Approximate values from a learned model for materials that may not exist:

## MgCoCr4O8 (I-4m2), (103) surface, from the bulk band edges
ML-r2SCAN+U results
ionization energy: 5.51 eV